Approximate values: calculated results with some random noise added.

For the E$_{seg}$ relative to the bulk of the P-on-Ge substitutional defect with 1 Ti and 3 Ge neighbours in the amorphous Ti$_{0.50}$(Si,Ge)0.50 overlayer on Si$_{0.5}$Ge$_{0.5}$ (contact sample 11, site 3), approximate r²SCAN (VASP, relaxed) yields -1.16 eV.
For the E$_{seg}$ relative to the bulk for the Sb-for-Ge substitution at plane 1, site 3 (2 Ge + 2 Si coordination) in a-Ti$_{0.50}$(Si,Ge)0.50-on-Si$_{0.5}$Ge$_{0.5}$ contact sample 7, the approximate r²SCAN (VASP, relaxed) value is -1.5 eV.
Checked the approximate HSE06 (Ansatz, unrelaxed, k points: 2) E$_{seg}$ relative to the bulk for B for Ge in plane 3 (site 2, with 4 Ge as neighbours) at a contact of amorphous Ti0.50Ge0.50 on Ge, sample 1 and got about 0.0 eV.
The approximate HSE06 + spin-orbit coupling E$_{seg}$ relative to the bulk for P for Si in plane 3 (site 4, with 4 Si as neighbours) at a contact of amorphous Ti0.50Si0.50 on Si, sample 14 is -1.1 eV.
Q: What is the approximate r²SCAN (VASP, relaxed) E$_{seg}$ relative to the bulk for substitutional Al on Si site 1 of plane 3, with 4 Si nearest neighbors, in sample 1 of an amorphous Mo$_{0.33}$Si$_{0.67}$ contact to Si? A: -0.4 eV.
Within approximate r²SCAN (VASP, relaxed), the E$_{seg}$ relative to the bulk for S substituting for Ge in plane 3 (site 5, 2 Ge and 2 Si neighbors) at the a-Ti$_{0.50}$(Si,Ge)0.50/Si$_{0.5}$Ge$_{0.5}$ interface, wide sample 7 comes to about -1.56 eV.
With exchange and correlation described by approximate HSE06 (Ansatz, unrelaxed, spin orbit: False), the E$_{seg}$ relative to the bulk for In for Si in the film (site 10, with 5 Ti and 3 Si as neighbours) at a contact of amorphous Ti0.50Si0.50 on Si, wide sample 6 is -0.41 eV.
Approximate r²SCAN (VASP, unrelaxed, k points: 4) E$_{seg}$ relative to the bulk for P_Si at the a-Ti$_{0.62}$(Si,Ge)0.38/Si$_{0.5}$Ge$_{0.5}$ contact (sample 1, plane 4, site 1, neighbours: 2 Ge, 2 Si): about -0.60 eV.
We consider the Sb-doped a-Ti$_{0.50}$(Si,Ge)0.50/Si$_{0.5}$Ge$_{0.5}$ contact (wide sample 4, dopant on Si site 5 in plane 1, with 4 Ti and 2 Si nearest neighbours), for which the approximate HSE06 (Ansatz, unrelaxed) E$_{seg}$ relative to the bulk is -0.86 eV.
If approximate r²SCAN (Ansatz, unrelaxed) is used for a-Ti$_{0.33}$(Si,Ge)0.67/Si$_{0.5}$Ge$_{0.5}$ contact sample 2 with Se incorporated on Ge site 3 (layer 1, neighbouring atoms: 1 Ti, 2 Ge, 1 Si), the resulting E$_{seg}$ relative to the bulk is about -1.66 eV.
The E$_{seg}$ relative to the bulk for sample 2 of germanium contacted by amorphous Ni$_{0.50}$Ge$_{0.50}$ with the Ge atom at site 4 of plane 2 (adjacent to 1 Ni and 4 Ge) replaced by In, according to approximate r²SCAN (VASP, relaxed, spin orbit: False), is -0.9 eV.
Based on approximate r²SCAN (VASP, relaxed), the E$_{seg}$ relative to the bulk for a-Ti$_{0.33}$(Si,Ge)0.67/Si$_{0.5}$Ge$_{0.5}$ contact sample 4 with In incorporated on Ge site 4 (layer 3, neighbouring atoms: 1 Ti, 1 Ge, 3 Si) is estimated at -0.63 eV.
In approximate r²SCAN (VASP, relaxed, force limit: 0.01, spin orbit: False), the E$_{seg}$ relative to the bulk associated with Sn_Si at the a-Ti$_{0.50}$(Si,Ge)0.50/Si$_{0.5}$Ge$_{0.5}$ contact (sample 15, plane 3, site 1, neighbours: 2 Ge, 2 Si) is 0.06 eV.
The approximate r²SCAN (VASP, relaxed, force limit: 0.01, spin orbit: False) value of the E$_{seg}$ relative to the bulk for substitutional Sn on Si site 1 of plane 4, with 4 Si nearest neighbors, in sample 2 of an amorphous Ni$_{0.50}$Si$_{0.50}$ contact to Si is -0.09 eV.
The approximate r²SCAN (VASP, relaxed, spin orbit: False) value of the E$_{seg}$ relative to the bulk for sample 3 of silicon contacted by amorphous Hf$_{0.50}$Si$_{0.50}$ with the Si atom at site 1 of plane 2 (adjacent to 1 Hf and 4 Si) replaced by Sn is about 0.0 eV.
As for B_Si at the a-Ti$_{0.33}$(Si,Ge)0.67/Si$_{0.5}$Ge$_{0.5}$ contact (sample 2, plane 2, site 1, neighbours: 2 Ge, 2 Si), the E$_{seg}$ relative to the bulk with approximate r²SCAN (Ansatz, on VASP's structure) comes out at about 0.4 eV.
Our approximate r²SCAN (VASP, unrelaxed) estimate of the E$_{seg}$ relative to the bulk for P_i in the a-Ti$_{0.50}$Si$_{0.50}$ layer of a contact to Si (site 2, coordination 1 Ti + 4 Si, sample 1) is about 1.8 eV.
